Output of a DFT surrogate for real and hypothetical materials (not first-principles results):

At the ML-DFT (r2SCAN) level, cubic Co₃Al₄ [Ia-3d, No. 230] shows an estimated band-gap energy of 0.00 eV.
According to ML-DFT (r2SCAN), monoclinic Ba₂Ir₂Pt₂C [C2/m, No. 12] has an estimated band-gap energy of 0.00 eV.
According to ML-r2SCAN+rVV10, rhombohedral Y₇O₇Te₂Cl₂F [R3m, No. 160] has an estimated band-gap energy of 0.99 eV.
According to ML-DFT (r2SCAN), PrAg2Sc3 [P6/mmm] (remark: 4f levels left out) has an estimated band-gap energy of 0.00 eV.
At the ML-DFT (r2SCAN) level, TmMn5InGa6Cu4 [P42/m] (remark: 4f levels left out) shows an estimated band-gap energy of 0.00 eV.
At the ML-DFT (r2SCAN) level, triclinic Ga₂Sn₃Ge₂Ru₅ [P1, No. 1] shows an estimated band-gap energy of 0.03 eV.
According to ML-DFT (r2SCAN), Mg7CdIn14Ga2Si8P32 [I-42m] has an estimated band-gap energy of 1.80 eV.
According to ML-DFT (PBEsol), Cd17Zr20Au40 [R3m] has an estimated band-gap energy of 0.00 eV.